Learned estimates of DFT results for possibly hypothetical materials (not simulated directly):

crystal, theory, interfacial energy [J m⁻²]
VB on c-BN(110), ML-r2SCAN, 4.60